Neural-network predictions for materials that may not exist (not first-principles results):

P2Se5 (phosphorus pentaselenide) (P2_12_12_1, No. 19), P-site vacancy (VP) / ML-r2SCAN with HSE06 band edges (remark: further charges may be stable) / transition level above valence band (0/-1): 1.14 eV
Ba4SiN4 (P21/c), interstitial N / ML-HSE06 (remark: further charges may be stable) / transition level above valence band (0/-1): 1.30 eV
HO8P2RbZn2 (P-1, No. 2), Li incorporated on the Zn sublattice (LiZn) / ML-r2SCAN with HSE06 band edges (remark: further charges may be stable) / transition level above valence band (0/-1): 2.01 eV
CdBe2Se3 (Fdd2), Fe on Cd's site / ML-r2SCAN with HSE06 band edges (remark: further charges may be stable) / transition level above valence band (0/-1): 2.70 eV
GeRu (P2_13, No. 198), Bi incorporated on the Ge sublattice (BiGe) / ML-r2SCAN with HSE06 band edges (remark: further charges may be stable) / transition level above valence band (0/-1): 0.43 eV
CaGeN2 (Pna2_1, No. 33), N-site vacancy (VN) / ML-r2SCAN with HSE06 band edges (remark: further charges may be stable) / transition level above valence band (0/-1): 2.69 eV
H8N2S5 (P2_1/c, No. 14), N on the H site (NH) / ML-HSE06 (remark: further charges may be stable) / transition level above valence band (0/-1): 2.43 eV
Br7Cd5Cl6Na3Se3 (P-1, No. 2), Na-site vacancy (VNa) / ML-r2SCAN+rVV10 with HSE06 band edges (remark: further charges may be stable) / transition level above valence band (0/-1): 0.84 eV